formula & symmetry & theory & Young's modulus [GPa] \\
\hline
LaUO$_{2}$Cl$_{2}$ & P4mm & ML-r²SCAN+U & 96 \\